## Ca (100)/ZnGa2O4 (110) Schottky contact
ML-r2SCAN+rVV10 with HSE06 band edges results
remark: this method failed a lab check
ΦBn: 0.23 eV

## SrPtZnGe2 in P4/nmm
ML-DFT (r2SCAN) results
ωp: 5.07 eV

## BaNi in Pm-3m
ML-DFT (r2SCAN) results
bulk elastic modulus: 29.3 GPa

## Dy6Be3Cd10Au4 in R-3m
ML-DFT (r2SCAN) results
ΔHf: -0.45 eV/atom

## Ca3Te4O11 in P-1
ML-hybrid DFT (HSE06) results
estimated VBM–CBM gap: 4.52 eV

## Ba2In2O5 (100) grown on SrTiO3 (100)
ML-r2SCAN+rVV10 with HSE06 band edges results
VBM of Ba2In2O5 relative to SrTiO3: 1.80 eV

## Ca in Cu at 850 K
ML-DFT (r2SCAN) results
grain boundary segregation free energy: -1.33 eV

## Y2MoIrRu4 in R-3m
ML-PBEsol with spin–orbit coupling results
ρ(300 K): 65 μΩ cm

## Ba5SrAl3Bi7 in P-1
ML-r2SCAN and r2SCAN+rVV10 results
static relative permittivity: 19.8

## Sb/AlGaN2 (0001) interface
ML-r2SCAN with HSE06 band edges results
remark: this method failed a lab check
ΦBn: 1.30 eV

## Pd6AgAu5 in Cmmm
ML-DFT (r2SCAN) results
ΔHf: -0.10 eV/atom

## amorphous SiO2/HfO2 with an oxide layer of 50% Sc and 50% Sn
ML-DFT (r2SCAN) results
remark: a learned potential made the glass; this method failed a lab check; the HfO2 is largely crystalline
ΔVT: -0.100 V

## Ra2YSbO6(210) surface in Fm-3m, from the bulk band edges
ML-hybrid DFT (HSE06) results
VBM depth below vacuum: 5.61 eV

## Y6O11 in P-1
ML-DFT (r2SCAN) results
ΔHf: -3.40 eV/atom

## Rh3ScB in P4/mbm
ML-r2SCAN, quasi-harmonic to first order results
direction-averaged linear expansion coefficient αL(300 K) computed with the r2SCAN functional: 8.4 ppm/°C

## Pr2MgRu2(001) surface in Immm
ML-RPBE results
RPBE Ead(CH3): 0.48 eV

## a-Hf0.44Zr0.37Ta0.15Si0.04Ox
ML-DFT (r2SCAN) results
remark: a learned potential made the glass
total dielectric constant (electronic + ionic): 20.0

## Rb2TlInCl4 in P2/m
ML-r2SCAN+rVV10 results
hole effective mass: 4.6 m₀

## In3AgHg2S7(110) surface in Cmm2
an ML model of the study of adsorption in HSE06 (starting from r2SCAN's structures) results
Ead of Cl using HSE06: 0.38 eV

## Rb4MnGeBiO9 in P21/c
ML-r2SCAN+U results
estimated VBM–CBM gap: 0.91 eV

## ZrCrP in Pnma, vacancy-mediated Cr self-diffusion, path: the easiest
ML-r2SCAN on a learned potential's paths results
diffusion barrier: 1.88 eV

## Ga2AsPtAu2 in P-4m2
ML-DFT (r2SCAN) results
ΔHf: -0.26 eV/atom

## interface of ZnO with Al0.375Ga0.625N grown on GaN(10−10)
ML-HSE06 with spin–orbit coupling results
remark: this method failed a lab check
VBM of ZnO relative to Al0.375Ga0.625N: 0.30 eV

## monolayer SnSe2 on Au(100)
ML-r2SCAN+rVV10 results
ideal work of separation (unrelaxed): 0.96 J/m^2